Estimated by a model fitted to DFT

Im-3m Ta(111) on P-6m2 TaN(10-11) by ML-estimated r²SCAN+rVV10 -> work of separation 4.98 J/m^2
F-43m VFeSb(110) on Fm-3m CaO(100) by ML-estimated r²SCAN+rVV10 -> work of separation 0.8 J/m^2